Rough figures, taken from calculations and perturbed at random.

Our approximate HSE06 (Ansatz, on a learned potential's structure, mesh ang: 24) estimate of the segregation energy per defect for a Σ7(123) rhodium grain boundary containing an interstitial oxygen impurity at site 2 is about -0.2 eV.
Our approximate HSE06 hybrid DFT estimate of the binding energy for Y_La× + V_O× ⇌ (Y_La-V_O)× (> 0 is attractive) for a defect pair of an Y dopant on a La site and the O vacancy (YLa–VO) in hexagonal lanthanum(III) oxide (P-3m1, trigonal) is -0.14 eV.
In the approximate HSE06 hybrid DFT description of a defect pair of a substitutional Pt atom and a substitutional Sb atom (PtSi–SbSi) in silicon, the binding energy for neutral pair from neutral constituents (> 0 is attractive) is 0.93 eV.
If approximate HSE06 hybrid DFT is used for a defect pair of a Ga dopant on a Si site and a Ga dopant on a Si site (GaSi–GaSi) in quartz (silicon dioxide) (P3₂21, trigonal), the resulting (0/-1) thermodynamic transition level below the conduction band edge is about 6.46 eV.
For 1L MoSSe (S side down) on a graphite electrode (remark: this method failed a lab check: a barrier's change between two contacts, against spectra), the p-type Schottky barrier expected from approximate r2SCAN+rVV10 with HSE06 band edges is 1.74 eV.
